Rough figures, taken from calculations and perturbed at random.

In the case of the complex formed by germanium replacing gallium and oxygen replacing nitrogen in wurtzite GaN (P63mc, #186), the pair binding energy (energy cost of separating the pair) for neutral defects from approximate HSE06 is about 0.0 eV.
If you need the pair binding energy (energy cost of separating the pair) for (Ge(Si)-H(i))¹⁻ formed from Ge(Si)⁰ + H(i)¹⁻ for Ge on Si's site next to interstitial H in 4H-SiC (P63mc), approximate HSE06 gives about -0.31 eV.
With approximate r2SCAN, the E_rel (Ge site, Si0.25Ge0.75 interior, main interface site = 0) for Ge on (001)-oriented Si0.25Ge0.75 with S occupying Ge or Si lattice sites at the interface (1.59×10¹⁴ per cm²) (remark: the alloy is an ordered stand-in) is about 0.05 eV.
Property: binding energy of the solute-vacancy pair (positive when bound); system: Co migration by the vacancy mechanism in Cu (Fm-3m, fcc, on Cu's site, paired with a vacancy of Cu); approximate r2SCAN value: 0.00 eV.
